Estimates, from a fitted model

# ML-estimated highest phonon frequency [cm⁻¹]; ML-estimated enthalpy of formation from the elements [eV/at.]; ML-estimated linear thermal expansion coefficient [10⁻⁶/K]; ML-estimated elastic modulus E [GPa]
Ca3Ru(ClO2)3 826 -2.15 19.0 50
Zr0.005Al0.12In0.495Ga0.38P 419 -0.46 5.3 100
K2CsSc0.98Cr0.02F6 511 -3.56 25.4 47
LiBrF6 633 -1.45 38.3 28
RbCl6Br 412 -0.65 45.9 11
CsAlAg2Cl6 461 -1.51 28.0 17
copper monofluoride (CuF) 282 -1.20 10.0 37
PrGa3B4O12 1340 -2.71 7.7 170
Cs0.92Na0.08CdCl3 267 -1.80 23.7 38
Mn3Sn2Te6 200 -0.39 13.3 39
SrV2Fe2O8 905 -2.37 8.3 100
ZnAg(VO4)2 913 -1.78 8.4 75
carbon ditelluride (CTe2) 1138 0.83 22.9 13
Y4Ti2S3O7 [I4_1/amd, No. 141] 660 -3.31 9.6 160
P2Pb2O5 [P2_1/c, No. 14] 1034 -1.91 17.5 55
C3Cl6CsEuN3 1458 -0.95 23.1 17
Se8H6InO4 1960 -0.45 22.2 24
Y0.7Sc0.3 184 -0.10 9.8 65
Zn5In10S8Se12 324 -0.77 9.2 51
Zr2Sc2S4O19 1266 -2.50 6.9 110
Mg0.92Fe0.08O 523 -2.96 11.5 270
Cs2Hf0.96Re0.04Cl6 [Fm-3m] 320 -2.28 34.9 16
Rb2NaYTl2F8 441 -3.00 27.4 42
NaYbAl6V2O16 1001 -3.16 6.2 180